Every entry in this file is a machine-learned estimate of what the listed functional would return, not a calculated or measured result. Some random noise has been added.

In the case of silicon on a host lattice site at the plane of contact between EuSi$_{2}$ and Ge(110) (remark: an idealized interface), the best-site segregation energy from ML-predicted r²SCAN is about 0.20 eV.
Within the ML-predicted HSE approximation, the pair binding energy (neutral pair from neutral constituents, > 0 is attractive) for the complex formed by nickel on a lattice site and the vanadium interstitial in elemental silicon-I takes the value 2.5 eV.
Checked the ML-predicted HSE E_bind for neutral pair from neutral constituents (> 0 is attractive) for S_O–Ga_Zr in baddeleyite (O2Zr) and got about 2.06 eV.
Evaluating the interface segregation energy (lowest-energy interface site minus semiconductor bulk site) for one copper atom in an interstitial position at the interface between Er$_{5}$Si$_{3}$ and Ge(111) (remark: an idealized interface) with ML-predicted r²SCAN gives -1.93 eV.
The ML-predicted r²SCAN interfacial work of separation for an interface holding an amount of hydrogen equivalent to 0.38 ML between Cu(001) and VSi-terminated V$_{3}$Si(001) (remark: not checked against measurements) is about 2.3 J m⁻².
The ML-predicted r²SCAN number for the best-site segregation energy (interface minus semiconductor interior) of the W$_{5}$Si$_{3}$/Si(111) heterointerface hosting a single scandium interstitial (remark: an idealized interface) is about -2.21 eV.
